# Surrogate-model predictions for known or invented materials (not simulated directly)

Formula & Space group & Case & Theory & Remark & Result \\
\hline
MgIr$_2$Si & Fm$\bar{3}$m & - & ML-PBEsol & - & bulk resistivity at room temperature 8 uOhm cm \\
film of Tc$_3$Ag on ZrO$_2$, with 2 interfacial O atoms per nm² & - & - & ML-r2SCAN & a learned potential made the glass; this method failed a lab check & EWF 4.3 eV \\
ZnBe$_3$Se$_4$ & P$\bar{4}$3m & zinc-site lithium & ML-r²SCAN with HSE06 band edges & further charges may be stable & E(-1/0) - E$_{VBM}$ 0.3 eV \\
Fm-3m ScAs(100) on P63/mmc BN(0001) & - & - & ML-r²SCAN+rVV10 with HSE06 band edges & this method failed a lab check & Schottky barrier height for electrons 2.9 eV \\